# Learned estimates of DFT results for real and hypothetical materials (not first-principles results)

When rhombohedral W₃Sc₂Si (R3̄m) is calculated with ML-DFT (r2SCAN), the unscreened plasma energy (minimum over polarisation directions) is 3.52 eV.
When orthorhombic Cd₅Zn₁₁Sc₉ (Cmc2₁) is calculated with ML-DFT (r2SCAN), the unscreened plasma energy (minimum over polarisation directions) is 1.54 eV.
When Ca7Cu2Ag7Pd (Imm2) is calculated with ML-DFT (r2SCAN), the unscreened plasma energy (minimum over polarisation directions) is 3.84 eV.
When tetragonal PtFe₃Hf₄ (P4/mmm) is calculated with ML-DFT (r2SCAN), the unscreened plasma energy (minimum over polarisation directions) is 3.78 eV.
When tetragonal Ir₄Ni₅Ga₄ (I4/m) is calculated with ML-DFT (r2SCAN), the unscreened plasma energy (minimum over polarisation directions) is 2.95 eV.
We ran ML-DFT (r2SCAN) on monoclinic Sc₂YS₄ (P2/m) and found that its unscreened plasma energy (minimum over polarisation directions) is 3.00 eV.
When tetragonal Cu₄MgP₃ (P4/mmm) is calculated with ML-DFT (r2SCAN), the unscreened plasma energy (minimum over polarisation directions) is 3.92 eV.
We ran ML-DFT (r2SCAN) on trigonal Rh₄IrCoZn₂Ca₂ (P3̄) and found that its unscreened plasma energy (minimum over polarisation directions) is 2.02 eV.
We ran ML-DFT (r2SCAN) on Y5Zn2Ga (I4/mcm) and found that its unscreened plasma energy (minimum over polarisation directions) is 1.86 eV.
We ran ML-DFT (r2SCAN) on orthorhombic Mg₂Pd₄Ca (Cmmm) and found that its unscreened plasma energy (minimum over polarisation directions) is 4.34 eV.
We ran ML-DFT (r2SCAN) on orthorhombic Cu₃IrHf₄ (Pmmm) and found that its unscreened plasma energy (minimum over polarisation directions) is 3.10 eV.
We ran ML-DFT (r2SCAN) on orthorhombic Al₂MnCa (Cmcm) and found that its unscreened plasma energy (minimum over polarisation directions) is 3.11 eV.